Learned estimates of DFT results for known or invented materials (not calculations)

Formula	Theory	ΔG_seg at grain boundaries [eV]
I in Al at 400 K	ML-DFT-r2SCAN	-1.81